{"formula": "In2O(NH)(OH)Br", "sg": "P21", "xc": "ML-HSE06+D3", "predicted minimum direct energy gap [eV]": 2.80}